Wherever a method is named below, the value is a machine-learned estimate of what it would give, not a calculation or measurement. Some random noise has been added.

Surrogate HSE06 | a defect pair of the hydrogen interstitial and silicon incorporated on the oxygen sublattice in α-quartz germania (P3121) | pair binding energy (neutral defects, isolated defects minus complex) | 2.89 eV
In the case of the Br_S-Pd_i associate in 2H-tungsten disulphide, the binding energy (energy cost of separating the pair) for neutral pair from neutral constituents from surrogate HSE06 is 0.39 eV.
Entry for the Bi–Co complex (Bi_Ga–Co_Ga) in alpha-GaN: surrogate HSE06 association energy (neutral pair from neutral constituents, isolated defects minus complex) = about 0.9 eV.
For the association energy (neutral defects, energy cost of separating the pair) for a Hf_i-Mg_Ti pair in anatase TiO2 (I41/amd, No. 141), the surrogate HSE06 value is 5.14 eV.
The surrogate HSE06 data give the complex binding energy (positive if bound) for neutral defects for Bi on Sc's site next to Re on Sc's site in cubic Sc2O3 (Ia-3) as about 0.54 eV.
The entry for the complex formed by substitutional Se on the S site and substitutional Ni on the W site in tungstenite (WS₂) (P6₃/mmc) records the surrogate HSE06 binding energy (positive if they attract) (between neutral defects) as about 0.4 eV.
For the zirconium–gold complex (Zr_i–Au_Zn) in zinc blende ZnSe, surrogate HSE06 gives the binding energy (positive if they attract) (between neutral defects) as 4.03 eV.
With the surrogate HSE06 functional, the binding energy (positive if they attract) (between neutral defects) for the Fe-vacancy pair (Fe_i–V_Zr) in ordered Hf0.5Zr0.5O2 (Pc, #7, an ordered alloy) works out to 8.5 eV.
Here the complex binding energy (positive = bound) for neutral pair from neutral constituents for Si-site Ca adjacent to O-site P in zircon (ZrSiO4) is given by surrogate HSE06 as 5.1 eV.
Estimated pairing energy (> 0 is attractive) for neutral pair from neutral constituents for Cu on La's site next to N on O's site in rhombohedral LaAlO3 (R-3c) (surrogate HSE06): about 0.32 eV.
Density functional theory with surrogate HSE06 puts the binding energy (positive if they attract) (between neutral defects) for a nearest-neighbor Cr(i)–Na(i) pair in zirconium silicate (ZrSiO4) (I41/amd) at 0.6 eV.
The E_bind for neutral pair from neutral constituents (> 0 is attractive) that surrogate HSE06 assigns to Re on La's site next to interstitial W in hexagonal La2O3 (P-3m1) is 4.5 eV.
Note that the surrogate HSE06 binding energy (positive if they attract) (between neutral defects) for a defect pair of a chlorine-for-oxygen substitution and a lithium interstitial defect in θ-Al2O3 (C2/m, monoclinic) is -0.5 eV.
The surrogate HSE06 number for the pairing energy (energy released on pairing) for neutral defects of hafnium-site manganese next to a zirconium vacancy in HZO (Pc, #7, ordered alloy structure) is 1.80 eV.
Going by surrogate HSE06, the binding energy of the complex for neutral defects (positive if bound) for Sc on W's site next to Y on W's site in 2H-WS2 (P63/mmc) should be 0.5 eV.
The surrogate HSE06 prediction for the binding energy (positive if they attract) (between neutral defects) of Ba on In's site next to interstitial Mo in CuAu-I ordered InGaAs2 (P-4m2, an ordered alloy) is about 1.47 eV.
